Estimated by a model fitted to DFT

formula  theory  remark  work of separation [J/m²]
P63/mmc Mg(0001) on P-3m1 Sc2C(10-10)  estimated r2SCAN+rVV10  -  1.5
P-3m1 CaZn2P2(10-11) on I4/mmm La2O2Te(102)  estimated r2SCAN+rVV10  -  0.7
film of cubic NaI(100) on orthorhombic Te2SO7(010)  estimated r2SCAN+rVV10  -  0.2
film of monoclinic CuAl(11-2) on rhombohedral Sr3P2O8(01-15)  estimated r2SCAN+rVV10  this method failed a lab check: work of separation  1.1
film of hexagonal Zr5Ge3(10-10) on hexagonal WN(10-10)  estimated r2SCAN+rVV10  -  3.5
film of cubic FeRh(100) on tetragonal Mo2B(001)  estimated r2SCAN+rVV10  -  4.5
film of cubic TmAu(110) on tetragonal CuAl2(101)  estimated r2SCAN+rVV10  -  2.4
Ag(111) deposited on CaMoO4(001) (scheelite type)  estimated r2SCAN+rVV10  this method failed a lab check: a work of adhesion's change between two substrates  0.5
film of cubic YB6(111) on tetragonal Ta2Si(112)  estimated r2SCAN+rVV10  -  3.4
film of tetragonal Sr3Ti2O7(001) on tetragonal LaCuOSe(102)  estimated r2SCAN+rVV10  -  1
film of cubic MgCu2(110) on trigonal SiO2(10-11)  estimated r2SCAN+rVV10  this method failed a lab check: work of separation  2.7
Rh(111) on TaN-ended TaN(11−21) (ε-TaN structure)  estimated r2SCAN+rVV10  this method has passed no lab check, and failed one on pairs that react  4.1
film of orthorhombic Ta3N5(001) on rhombohedral ZnSnF6(01-12)  estimated r2SCAN+rVV10  -  1
film of cubic RbF(100) on tetragonal Si3Ge(210) [diamond structure (310)]  estimated r2SCAN+rVV10  -  0.6
Y(0001) on YB2(10−11) (aluminium diboride structure)  estimated r2SCAN+rVV10  this method has passed no lab check, and failed one on pairs that react  2.6
film of hexagonal MoC(11-20) on orthorhombic Si2N2O(100)  estimated r2SCAN+rVV10  this method failed a lab check: work of separation  3.1
Sr(111) on Ti2N(110) (anti-rutile structure)  estimated r2SCAN+rVV10  this method has passed no lab check, and failed one on pairs that react  1.6
film of monoclinic Pd7Se2(10-1) on cubic MgS(100)  estimated r2SCAN+rVV10  this method failed a lab check: work of separation  1
film of cubic Cu(100) on hexagonal Ti3SiC2(0001)  estimated r2SCAN+rVV10  -  4.1
Fd-3m TiW(100) [bcc (100)] on P-6m2 GaSe(0001)  estimated r2SCAN+rVV10  this method failed a lab check: work of separation  2.1
film of orthorhombic Ag2SeO4(001) on trigonal BaMg2P2(0001)  estimated r2SCAN+rVV10  -  1.3
film of orthorhombic CaTi2O4(010) on cubic TiN(100)  estimated r2SCAN+rVV10  -  2.3
film of cubic NdTe(100) on cubic ZrMo2(111)  estimated r2SCAN+rVV10  -  2.5
film of hexagonal Tc(10-11) on rhombohedral B13C2(0001)  estimated r2SCAN+rVV10  -  5.2